Learned estimates of DFT results for materials that may not exist (not first-principles results)

Task: estimate the ML-DFT (r2SCAN) result for triclinic MgO2Rh3 (P-1, no. 2).
Answer: luminous transmittance of a 10 nm thick film 28.0 %